Please note that all values here are machine-learned estimates of the indicated method's results, not actual calculations or measurements. Some random noise has been added.

Our estimated r2SCAN estimate of the relaxed work of separation (impurity left on the energetically preferred surface) for TiO2(101) (rutile structure) covered first with 6.0 atoms of H per square nanometre and then with CoAl(110) (remark: not checked against measurements) is 0.8 J/m².
Next is Ge (Fd-3m) containing the S_i defect attached to a vacancy decorated with four Be on adjacent substitutional sites, where estimated HSE06 puts the sequential binding energy (energy with which the preformed neutral cluster holds one further neutral interstitial) at about 5.77 eV.
The relaxed work of separation (impurity left on the energetically preferred surface) that estimated r2SCAN+rVV10 assigns to Ag(111) in contact with W2C(101) (ζ-Fe2N structure) across an interface containing C at a coverage of 2/3 ML (remark: this method has passed no lab check, and failed one on pairs that react) is about 1.4 J/m².
Our estimated r2SCAN estimate of the interfacial segregation energy for interstitial Al at the interface between Y3Si5 and Ge(001) (remark: an idealized interface) is -3.03 eV.
Next is the Zr5Pb3/Si(001) interface with interstitial Hf (remark: an idealized interface), where estimated r2SCAN puts the interfacial segregation energy at -1.9 eV.
The relaxed work of separation (cost per unit area of detaching the film, with the impurity on the more favourable face) obtained with estimated r2SCAN+rVV10 for a layer of Ta(110) on a substrate of YAlO3(100) (orthorhombic perovskite structure) with 11.8 H atoms per square nanometre sandwiched between them (remark: this method failed a lab check: a work of adhesion's change between two substrates) is about 1.6 J/m2.
Going by estimated r2SCAN, the segregation energy for P occupying one Si site at the PtSn4/SiGe(001) interface (remark: an idealized interface) should be about -1.1 eV.
